Estimates for ideal, clean interfaces

ML-estimated r2SCAN+rVV10 run on Co2MnSn(110)/BaSnO3(110) interface (remark: this method failed a lab check: work of separation) finished: work of separation = 2.22 J m-2
ML-estimated r2SCAN+rVV10 run on ZnPdF6(0001)/Y6WO12(10-11) interface finished: work of separation = 2.32 J m-2
ML-estimated r2SCAN+rVV10 run on Co2MnSi(110)/Hf5Ge3(10-10) interface finished: work of separation = 4.01 J m-2
ML-estimated r2SCAN+rVV10 run on SrBiO3(10-1)/SiB3(010) interface finished: work of separation = 3.14 J m-2
ML-estimated r2SCAN+rVV10 run on Fm-3m Rh(111) on Pnma CaH2(100) (remark: this method failed a lab check: work of separation) finished: work of separation = 2.48 J m-2
ML-estimated r2SCAN+rVV10 run on Pd7Se4(010)/FePt(001) interface finished: work of separation = 3.22 J m-2
ML-estimated r2SCAN+rVV10 run on Mo3Ga(100)/TiSe2(0001) interface finished: work of separation = 1.9 J m-2
ML-estimated r2SCAN+rVV10 run on P42/mnm Ti2N(111) on Cmcm TaB(111) finished: work of separation = 4.43 J m-2